Learned estimates of DFT results for possibly hypothetical materials.

ML-DFT-r2SCAN run on tetragonal Sc₂BiTe in I4/m finished: plasma energy in r2SCAN = 3.4 eV